AgGe2AsS6 (space group C2/c)
functional: ML-r2SCAN meta-GGA
electronic permittivity: 7.22

BaO2 (space group Im-3m)
functional: ML-r²SCANh
electronic permittivity: 3.18

Mo2Hg2Na3KO9 (space group P21/m)
functional: ML-r2SCAN meta-GGA
electronic permittivity: 3.26

C11H14ClNO3S (space group P-1)
functional: ML-r2SCAN meta-GGA
electronic permittivity: 2.70

LiV(SO4)2 (space group C2/m)
functional: ML-r²SCAN+U and HSE06
electronic permittivity: 2.77

Al2Ba2Cs4Te6S5 (space group P21/m)
functional: ML-r2SCAN meta-GGA
electronic permittivity: 5.16

scheelite NbLaO4
functional: ML-r2SCAN meta-GGA
electronic permittivity by r2SCAN: 4.25

Nb2Li4O7 (space group P-1)
functional: ML-HSE06, on the structure from r²SCAN
electronic permittivity in HSE06: 3.54

TaAg3S4 (space group R-3m)
functional: ML-HSE06 hybrid DFT
electronic permittivity: 5.57

ZnNiF4 (space group I41/a)
functional: ML-HSE06 hybrid DFT
electronic permittivity: 2.38

SiNF (space group Cmc21)
functional: ML-r²SCAN and r²SCAN+rVV10
electronic permittivity: 2.64

Ga6GeO3F14 (space group Cm)
functional: ML-r2SCAN meta-GGA
electronic permittivity: 2.64

Ag6MgRa3H14 (space group P212121)
functional: ML-r²SCAN+U and HSE06
electronic permittivity: 5.10

HfSc2TeO8 (space group I-42m)
functional: ML-HSE06 hybrid DFT
electronic permittivity: 4.13

P2Te3 (space group P21/c)
functional: ML-r²SCAN and r²SCAN+rVV10
electronic permittivity: 12.3

ULuCsS5 (space group Cmcm)
functional: ML-r²SCAN and r²SCAN+rVV10
electronic permittivity: 5.46